Neural-network predictions.

* cubic TaN(100)/ilmenite-type CaSnO₃(0001) contact: ML-r²SCAN+rVV10 with HSE06 band edges (remark: this method failed a lab check) Schottky barrier height for holes 4.84 eV
* anti-ThCr2Si2-type Gd₂BiO₂(001)/trigonal AlPO₄(0001) contact: ML-r²SCAN+rVV10 with HSE06 band edges (remark: this method failed a lab check; 4f levels left out) Schottky barrier height for holes 5.53 eV
* tetragonal TaAs(001)/rhombohedral SrUO₄(11-20) contact: ML-r²SCAN+rVV10 with HSE06 band edges (remark: this method failed a lab check) Schottky barrier height for holes 3.00 eV
* monoclinic ZrTe₃(001)/B2 TlCl(110) contact: ML-r²SCAN+rVV10 with HSE06 band edges (remark: this method failed a lab check) Schottky barrier height for holes 0.88 eV
* fcc Cu(111)/B3 BeTe(111)B contact, fit 2: ML-r²SCAN+rVV10 with HSE06 band edges (remark: this method failed a lab check) Schottky barrier height for holes 0.78 eV
* B1 NdTe(100)/orthorhombic MoO₃(100) contact: ML-r²SCAN+rVV10 with HSE06 band edges (remark: this method failed a lab check; 4f levels left out) Schottky barrier height for holes 3.01 eV
* Fm-3m LaBi(100) on R-3m RbHoS2(0001), fit 2: ML-r²SCAN+rVV10 with HSE06 band edges (remark: this method failed a lab check; 4f levels left out) Schottky barrier height for holes 0.24 eV
* orthorhombic CuTe(001)/cubic ZnAl₂O₄(110) contact: ML-r²SCAN+rVV10 with HSE06 band edges (remark: this method failed a lab check) Schottky barrier height for holes 3.46 eV
* tetragonal Mo₃B₂(110)/cubic InSb(111)A contact: ML-r²SCAN+rVV10 with HSE06 band edges (remark: this method failed a lab check) Schottky barrier height for holes 0.17 eV
* cubic ScPt(111)/loellingite FeAs₂(101) contact: ML-r²SCAN+rVV10 with HSE06 band edges (remark: this method failed a lab check) Schottky barrier height for holes 0.61 eV
* rhombohedral Bi(0001)/tetragonal MgF₂(100) contact, fit 2: ML-r²SCAN+rVV10 with HSE06 band edges (remark: this method failed a lab check) Schottky barrier height for holes 7.23 eV
* B2 ThTe(100)/orthorhombic CaSc₂O₄(001) contact, fit 2: ML-r²SCAN+rVV10 with HSE06 band edges (remark: this method failed a lab check) Schottky barrier height for holes 4.60 eV
* trigonal Zr₅Te₆(10-10)/γ-Ca₂GeO₄(010) contact: ML-r²SCAN+rVV10 with HSE06 band edges (remark: this method failed a lab check) Schottky barrier height for holes 4.50 eV
* Pm-3m CuAu3(110) on Pmc21 AlGaN2(010) [wurtzite (10-10)]: ML-r²SCAN+rVV10 with HSE06 band edges (remark: this method failed a lab check) Schottky barrier height for holes 2.03 eV
* trigonal Sc₂C(01-11)/wurtzite-derived Mg₂PN₃(100) contact: ML-r²SCAN+rVV10 with HSE06 band edges (remark: this method failed a lab check) Schottky barrier height for holes 2.65 eV
* TaN(11-20) [P-6m2]/trigonal HfSe₂(0001) contact: ML-r²SCAN+rVV10 with HSE06 band edges (remark: this method failed a lab check) Schottky barrier height for holes 0.88 eV
* β-Ta₂N(0001)/cubic InAs(111)A contact: ML-r²SCAN+rVV10 with HSE06 band edges (remark: this method failed a lab check) Schottky barrier height for holes 0.44 eV
* trigonal Sb₂Te(0001)/wurtzite-stannite Cu₂MgSiS₄(010) contact: ML-r²SCAN+rVV10 with HSE06 band edges (remark: this method failed a lab check) Schottky barrier height for holes 1.45 eV
* cubic FeRh(110)/α-GaGeTe(0001) contact: ML-r²SCAN+rVV10 with HSE06 band edges (remark: this method failed a lab check) Schottky barrier height for holes 0.44 eV
* orthorhombic ScGe(111)/tetragonal Ca₄As₂O(001) contact: ML-r²SCAN+rVV10 with HSE06 band edges (remark: this method failed a lab check) Schottky barrier height for holes 1.23 eV
* hexagonal V₂AlC(0001)/hexagonal SrCuAs(10-10) contact: ML-r²SCAN+rVV10 with HSE06 band edges (remark: this method failed a lab check) Schottky barrier height for holes -0.06 eV
* P63/mmc Nb4AlC3(0001) on R-3m GeSb2Te4(0001): ML-r²SCAN+rVV10 with HSE06 band edges (remark: this method failed a lab check) Schottky barrier height for holes 0.41 eV
* cubic TbHg(100)/tetragonal BaTiO₃(100) contact: ML-r²SCAN+rVV10 with HSE06 band edges (remark: this method failed a lab check; 4f levels left out) Schottky barrier height for holes 3.24 eV
* tetragonal W₂B(001)/monoclinic AlNbO₄(001) contact: ML-r²SCAN+rVV10 with HSE06 band edges (remark: this method failed a lab check) Schottky barrier height for holes 4.31 eV